Surrogate-model predictions for real and hypothetical materials (not calculations).

We ran an ML model of a calculation of effective masses (r2SCAN on HSE06's structure, without spin-orbit coupling) on CaCuO3Y (space group P2_1/m) and found that its avg. m_h* is 5.5 m0.

We ran ML-r2SCAN meta-GGA on Cs2TlSc3F12 (space group R-3m) and found that its effective mass (holes) is 9.9 m0.

When O6RaTa2 (space group P-31m) is calculated with ML-r2SCAN meta-GGA, the effective mass (holes) is 1.46 m0.

When Al3Be4CsO9 (space group Pnma) is calculated with ML-r2SCAN meta-GGA, the effective mass (holes) is 6.5 m0.

We ran ML-r2SCAN+rVV10 on Cs4Ge2PbSe6 (space group C222_1) and found that its effective mass (holes) is 2.30 m0.

When H5NO3 (space group Pnma) is calculated with ML-r2SCAN+rVV10, the effective mass (holes) is 9.0 m0.

When Bi4V2O11 (space group C2) is calculated with ML-r2SCAN meta-GGA, the effective mass (holes) is 4.1 m0.

When K4LaNp3O12 (space group Im-3m) is calculated with ML-r2SCAN meta-GGA, the effective mass (holes) is 14.7 m0.

When CdCsNpTe3 (space group Cmcm) is calculated with ML-r2SCAN+rVV10, the effective mass (holes) is 0.78 m0.

When F5NbO2 (space group Cmmm) is calculated with ML-r2SCAN+rVV10, the effective mass (holes) is 5.1 m0.

When Ge7H8CdN4O5S (space group P21) is calculated with ML-r2SCAN+rVV10, the effective mass (holes) is 5.1 m0.

We ran ML-r2SCAN meta-GGA on O8RhTe2Tl (space group P-3m1) and found that its effective mass (holes) is 4.2 m0.

When O6Rh3Sm (space group Ccc2) is calculated with ML-r2SCAN meta-GGA, the effective mass (holes) is 4.5 m0.

We ran ML-r2SCAN+rVV10 on Cl4Er2H8Hg10O14S (space group C2/c) and found that its effective mass (holes) is 4.2 m0.

We ran ML-r2SCAN+U+rVV10 on Cl4FeNaRb (space group P2_1) and found that its effective mass (holes) is 23.4 m0.

When C10H8AgClO2 (space group P1) is calculated with ML-r2SCAN+rVV10, the effective mass (holes) is 5.7 m0.

We ran ML-r2SCAN meta-GGA on RbRu(SO4)2 (space group C2/m) and found that its effective mass (holes) is 8.3 m0.

We ran ML-r2SCAN meta-GGA on N5Ti3Y (space group Pbam) and found that its effective mass (holes) is 0.81 m0.

When BrH10NO2P15 (space group P-1) is calculated with ML-r2SCAN+rVV10, the effective mass (holes) is 4.8 m0.

We ran ML-r2SCAN+rVV10 on Ba2BiOPSr2 (space group P-42c) and found that its effective mass (holes) is 0.309 m0.

When Al3CaO16PSr3Ta2 (space group Cc) is calculated with ML-r2SCAN meta-GGA, the effective mass (holes) is 5.7 m0.

We ran ML-r2SCAN+rVV10 on Cl5Cs2FHf (space group I4mm) and found that its effective mass (holes) is 2.28 m0.

We ran ML-r2SCAN meta-GGA on CaGeSe2 (space group Pmc2_1) and found that its effective mass (holes) is 0.49 m0.

We ran ML-r2SCAN meta-GGA on BrNa3S (space group P2_1) and found that its effective mass (holes) is 4.1 m0.

We ran ML-r2SCAN+rVV10 on BaLaMgO6Ru (space group I-4) and found that its effective mass (holes) is 3.9 m0.

When Cl3KRb2 (space group C2/c) is calculated with ML-r2SCAN+rVV10, the effective mass (holes) is 6.1 m0.

We ran ML-r2SCAN meta-GGA on Cs2F8PaRb (space group I-4m2) and found that its effective mass (holes) is 18.1 m0.

When BiO2Tl (space group P-1) is calculated with ML-r2SCAN+rVV10, the effective mass (holes) is 1.41 m0.

We ran ML-r2SCAN+rVV10 on Ag2BeGeTe4 (space group P-1) and found that its effective mass (holes) is 0.42 m0.

When AgKS3Sn3Te (space group Pnma) is calculated with ML-r2SCAN+rVV10, the effective mass (holes) is 0.68 m0.

When Ag3LiMn2O6 (space group C2/m) is calculated with ML-r2SCAN+U, the effective mass (holes) is 2.00 m0.

When FeH3Lu (space group P-1) is calculated with ML-r2SCAN meta-GGA, the effective mass (holes) is 3.16 m0.